A fitted model's guesses for known or invented materials (not first-principles results):

Compound & Symmetry & Method & Remark & Result \\
\hline
Rb2Li10Ca7Sc48F12 & P4/mmm & ML-r2SCAN+rVV10 & - & bulk modulus B 40.1 GPa \\
MoRhCu4 & C2/m & ML-DFT (r2SCAN) & - & plasma energy ħω_p 4.59 eV \\
KSnAs(10-10) (P6$_{3}$mc) with a La(0001) (P6$_{3}$/mmc) overlayer & - & ML-r2SCAN+rVV10 with HSE06 band edges & this method failed a lab check & Schottky barrier to the conduction band 0.63 eV \\
PaZn2Ge & I4/mmm & ML-DFT (PBEsol) & - & ΔH$_{f}$ -0.25 eV per atom \\